Provenance: each value below was estimated by a machine-learned model emulating the named method, and none was calculated or measured. Some random noise has been added.

Estimated r2SCAN | the Co interstitial at the buried interface of K-covered Si (111) (remark: an idealized interface) | minimum segregation energy (interface minus semiconductor interior, at the most favourable site) | -1.4 eV
For the vacancy-centred Sn2V cluster in α-germanium after capturing the N_i defect, the estimated HSE06 interstitial trapping energy (energy before capture minus energy after, neutral charge states throughout) is 2.94 eV.
The estimated HSE06 data give the binding energy (positive if they attract) (between neutral defects) for Au_Ga–Cr_i in CuAu-type In0.5Ga0.5As (an ordered alloy) as 1.6 eV.
Modelling F at an interstitial site at the buried interface of ScSi (CrB type)-covered Si (111) (remark: an idealized interface) with estimated r2SCAN, one finds that the interface segregation energy (lowest-energy interface site minus semiconductor bulk site) is -2.6 eV.
The estimated HSE06 prediction for the E_bind for neutral defects (positive if bound) of the Sc_i-Be_B associate in h-boron nitride is about 5.4 eV.
Estimated r2SCAN predicts the segregation energy per atom (most stable interface position minus a position inside the semiconductor) for the Ti_i defect at the junction of Ca5Si3 and Ge (111) (remark: an idealized interface) to be about -1.7 eV.
In the case of the Zr_i defect at the interface that SiGe (001) forms with Ta2Si (remark: an idealized interface), the interfacial segregation energy (energy at the preferred interface site, taking the semiconductor interior as zero) from estimated r2SCAN is -2.9 eV.
For the interstitial trapping energy (energy before capture minus energy after, neutral charge states throughout) for an interstitial Co atom held at the B4V cluster in diamond cubic Si (Fd-3m), the estimated HSE06 value is 1.49 eV.
The binding energy (neutral defects, positive means attraction) that estimated HSE06 assigns to a substitutional Li impurity at the Zr site paired with Cr at an interstitial site in monoclinic ordered Hf0.5Zr0.5O2 (Pc, #7, long-range-ordered alloy) is 7.3 eV.
For lithium metasilicate-type Li2SiO3 (100) coated with Ir (001), with 4.7 atoms of Zr per square nanometre at the boundary (remark: this method failed a lab check: a work of adhesion's change between two substrates), we find the estimated r²SCAN+rVV10 work of separation to be 2.1 J/m^2.
Note on the Sc_i defect placed at the SrSi (relaxed from COD 1538529)-on-Ge (001) interface (remark: an idealized interface): segregation energy (minimum dopant energy over interface sites minus its energy within the semiconductor) with estimated r2SCAN is -1.75 eV.
The estimated r2SCAN result for the segregation energy (minimum dopant energy over interface sites minus its energy within the semiconductor) of the N_i defect at the interface between Au and Ge (111) (remark: an idealized interface) is -0.8 eV.
If estimated HSE06 is used for one Cr atom in place of a host Mo atom and an adsorbed Ag atom in adjacent positions in the MoS2 monolayer lattice, the resulting binding energy (energy released when two neutral defects form a neutral pair) is 1.1 eV.
Estimated HSE06 predicts the binding energy (positive if they attract) (between neutral defects) for Bi_Zr–V_Zr in baddeleyite (ZrO₂) to be about 3.14 eV.
For a pair of adjacent defects in MoS2 monolayer comprising an adsorbed Ti atom and a single O atom replacing S, the association energy (energy released on pairing, with all species neutral) at the estimated HSE06 level of theory is 1.5 eV.
